Rough figures, taken from calculations and perturbed at random

At the approximate HSE level, the S_C–O_i center in 4H-silicon carbide [P63mc] shows a pair binding energy for S_C[+2] + O_i[-2] → (S_C–O_i)[0] (> 0 is attractive) of 2.54 eV.
At the approximate HSE level, the Cl_Te–v_Zn center in zinc telluride (ZnTe) shows a pair binding energy for Fermi level at the valence band maximum (> 0 is attractive) of 0.93 eV.
According to approximate HSE, Mg on Zn's site next to interstitial Li in wurtzite ZnO [P63mc] has a pair binding energy for neutral pair from neutral constituents (> 0 is attractive) of -0.31 eV.
At the approximate HSE level, the Cl_S–Cl_S center in 2H-molybdenum disulfide shows a pair binding energy for Cl_S[0] + Cl_S[0] → (Cl_S–Cl_S)[0] (> 0 is attractive) of -0.03 eV.
According to approximate HSE, the C_Si–C_i center in silicon (Si) has a pair binding energy for C_Si[0] + C_i[0] → (C_Si–C_i)[0] (> 0 is attractive) of 1.28 eV.
According to approximate HSE, the Al_Si–H_i center in zirconium silicate (ZrSiO4) [I41/amd] has a pair binding energy for Al_Si[-1] + H_i[+1] → (Al_Si–H_i)[0] (> 0 is attractive) of 1.13 eV.
At the approximate HSE level, B on Si's site next to interstitial H in zinc-blende SiGe [F-43m] (an ordered alloy) (remark: B_Si–H_i(0) can rearrange into a lower defect; B_Si(-1) can rearrange into a lower defect) shows a pair binding energy for neutral pair from neutral constituents (> 0 is attractive) of 2.11 eV.
At the approximate HSE level, the In_Zn–v_Se center in zinc selenide (ZnSe) shows a pair binding energy for Fermi level at the conduction band minimum (> 0 is attractive) of 1.73 eV.
According to approximate HSE, Ge on La's site next to Y on La's site in hexagonal La2O3 [P-3m1] has a pair binding energy for Ge_La[+1] + Y_La[0] → (Ge_La–Y_La)[+1] (> 0 is attractive) of 0.17 eV.
At the approximate HSE level, the Bi_Ge–Bi_Ge center in germanium (Ge) shows a pair binding energy for neutral pair from neutral constituents (> 0 is attractive) of 0.37 eV.
At the approximate HSE level, the Zn_Ga–H_i center in β-gallium oxide [C2/m] shows a pair binding energy for Zn_Ga[0] + H_i[+1] → (Zn_Ga–H_i)[+1] (> 0 is attractive) of 0.33 eV.
According to approximate HSE, the S_As–v_Ga center in gallium arsenide (GaAs) (remark: v_Ga can rearrange into a lower defect) has a pair binding energy for neutral pair from neutral constituents (> 0 is attractive) of 2.07 eV.
At the approximate HSE level, Mg on Al's site next to interstitial H in α-Al2O3 [R-3c] shows a pair binding energy for Mg_Al[-1] + H_i[-1] → (Mg_Al–H_i)[-2] (> 0 is attractive) of -0.56 eV.
According to approximate HSE, the Be_B–v_As center in cubic boron arsenide [F-43m] (remark: Be_B–v_As can rearrange into a lower defect; v_As(+1) can rearrange into a lower defect) has a pair binding energy for Be_B[-1] + v_As[+1] → (Be_B–v_As)[0] (> 0 is attractive) of 0.9 eV.
At the approximate HSE level, the O_Se–Ta_W center in 2H-tungsten diselenide [P63/mmc] shows a pair binding energy for O_Se[0] + Ta_W[-1] + h⁺ → (O_Se–Ta_W)[0] (> 0 is attractive) of 0.18 eV.
At the approximate HSE level, the Ge_C–C_i center in cubic diamond (carbon) shows a pair binding energy for Ge_C[0] + C_i[+1] → (Ge_C–C_i)[+1] (> 0 is attractive) of 1.13 eV.
At the approximate HSE level, the Si_N–v_N center in beta-silicon nitride shows a pair binding energy for Fermi level in the middle of the gap (> 0 is attractive) of 2.38 eV.
According to approximate HSE, the S_O–Cu_i center in low quartz (silica) (remark: the host may rearrange around S_O–Cu_i(-1); the host may rearrange around Cu_i(-1)) has a pair binding energy for S_O[0] + Cu_i[-1] → (S_O–Cu_i)[-1] (> 0 is attractive) of 0.73 eV.
At the approximate HSE level, Y on Hf's site next to interstitial F in monoclinic HfO2 [P21/c] (remark: Y_Hf–F_i(+1) can rearrange into a lower defect; Y_Hf–F_i(+1) is lower with its parts further apart; the host may rearrange around Y_Hf–F_i(+1); a lower state of Y_Hf–F_i(+1) may be missing; Y_Hf–F_i can rearrange into a lower defect; F_i(+1) can rearrange into a lower defect; F_i can rearrange into a lower defect) shows a pair binding energy for Y_Hf[0] + F_i[+1] → (Y_Hf–F_i)[+1] (> 0 is attractive) of 1.15 eV.
At the approximate HSE level, the C_As–O_As center in aluminum arsenide (AlAs) shows a pair binding energy for C_As[-1] + O_As[-1] → (C_As–O_As)[-2] (> 0 is attractive) of -0.32 eV.
According to approximate HSE, the Zn_In–Zr_In center in bixbyite indium oxide [Ia-3] (remark: the host may rearrange around Zn_In(+1)) has a pair binding energy for Fermi level at the host's own trapped hole's level (> 0 is attractive) of -0.03 eV.
At the approximate HSE level, Al on Zr's site next to Hf on Zr's site in monoclinic ZrO2 [P21/c] (remark: the host may rearrange around Al_Zr–Hf_Zr(+1); the host may rearrange around Al_Zr(+1)) shows a pair binding energy for Al_Zr[+1] + Hf_Zr[0] → (Al_Zr–Hf_Zr)[+1] (> 0 is attractive) of 0.12 eV.
At the approximate HSE level, the F_O–N_O center in HZO (HfZrO4) [Pc] (ordered mixed crystal) (remark: the host may rearrange around F_O–N_O(+6); F_O–N_O(+6) may not be converged; the host may rearrange around N_O(+5); N_O(+5) may not be converged) shows a pair binding energy for F_O[+1] + N_O[+5] → (F_O–N_O)[+6] (> 0 is attractive) of -0.59 eV.
According to approximate HSE, the F_O–H_i center in bromellite (beryllium oxide) (remark: some electrons of F_O–H_i(-4) may be the host's own; F_O–H_i(-4) may not be converged; some electrons of F_O(-3) may be the host's own) has a pair binding energy for F_O[-3] + H_i[-1] → (F_O–H_i)[-4] (> 0 is attractive) of -0.09 eV.
At the approximate HSE level, Si on Y's site next to Si on Y's site in cubic Y2O3 [Ia-3] shows a pair binding energy for Si_Y[+1] + Si_Y[+1] → (Si_Y–Si_Y)[+2] (> 0 is attractive) of -0.06 eV.
At the approximate HSE level, C on N's site next to interstitial Ga in wurtzite GaN [P63mc] shows a pair binding energy for Fermi level in the middle of the gap (> 0 is attractive) of 2.26 eV.
According to approximate HSE, the Mg_Al–N_O center in rhombohedral lanthanum aluminate has a pair binding energy for Mg_Al[0] + N_O[+4] → (Mg_Al–N_O)[+4] (> 0 is attractive) of 1.28 eV.
According to approximate HSE, the Hf_Ge–N_O center in alpha-quartz germanium dioxide [P3121] has a pair binding energy for Fermi level at the conduction band minimum (> 0 is attractive) of -0.4 eV.
At the approximate HSE level, Cd on In's site next to Zn on In's site in zinc-blende InP [F-43m] (remark: the host may rearrange around Cd_In–Zn_In(0)) shows a pair binding energy for neutral pair from neutral constituents (> 0 is attractive) of 0.2 eV.
According to approximate HSE, the O_N–Sc_Al center in aluminum nitride (AlN) has a pair binding energy for Fermi level at the conduction band minimum (> 0 is attractive) of 0.63 eV.
At the approximate HSE level, Al on Ga's site next to Sn on Ga's site in InGaZnO4 [P2/m] (an ordered alloy) shows a pair binding energy for Fermi level at the valence band maximum (> 0 is attractive) of 0.08 eV.
According to approximate HSE, Ag on Zn's site next to Na on Zn's site in zinc-blende ZnS [F-43m] has a pair binding energy for Ag_Zn[0] + Na_Zn[-1] → (Ag_Zn–Na_Zn)[-1] (> 0 is attractive) of 0.12 eV.